Approximate values from a learned model for possibly hypothetical materials (not first-principles results)

According to ML-DFT-r2SCAN, Y4RhSn (C2/c) has an estimated bandgap of 0.00 eV.

At the ML-DFT-r2SCAN level, Sr2Ni3PdSn4 (P-4m2) shows an estimated bandgap of 0.00 eV.

According to ML-DFT-r2SCAN, Ti7CoNiSn2 (Pmma) has an estimated bandgap of 0.00 eV.

At the ML-DFT-r2SCAN level, VHfP (Pnma) shows an estimated bandgap of 0.00 eV.

According to ML-r2SCAN+rVV10, Ba6CaZr(BO3)6 (R-3) has an estimated bandgap of 4.75 eV.

According to ML-DFT-r2SCAN, Co5Ni6Ir10Pt3 (I4/mmm, No. 139) has an estimated bandgap of 0.00 eV.

At the ML-DFT-r2SCAN level, LiIn3Ni9Te40Pd27 (P-1) shows an estimated bandgap of 0.00 eV.

According to ML-DFT-r2SCAN, AlCr5GeIr2N2 (P-3m1, No. 164) has an estimated bandgap of 0.00 eV.